AgKO₆OsRu (R-3) | ML-HSE06 hybrid DFT | predicted energy gap 0.75 eV
InGaAs (In content 12.5%)/SiGe (Ge content 90.625%) heterojunction, strained to In₀.₁₈₇₅Al₀.₈₁₂₅P (001) | ML-HSE06 with spin–orbit coupling (remark: this method failed a lab check) | barrier height for electrons going from the first layer to the second layer 0.12 eV